Surrogate-model predictions for known or invented materials (not calculations)

At the ML-r2SCAN level, Li2Al2O(TaO4)2 (P-1) (at 300 K) shows an upper cut-off frequency enclosing 90% of the integrated spectral thermal conductivity κ(ω) of 205 1/cm.
At the ML-r2SCAN+rVV10 level, Cs3Rb3CdCl8 (R-3m) shows a me* in the ab plane of 0.57 m_e.
At the ML-r2SCAN level, CuZrAs2 (No. 129) (remark: probably metallic, and in good metals electrons carry most of the heat) shows a lower limit of lattice thermal conductivity of 0.88 W m-1 K-1.
At the ML-r2SCAN + SOC level, BiBO3 (R-3c) shows a valence-band spin-splitting constant of 0.0000 eV Å.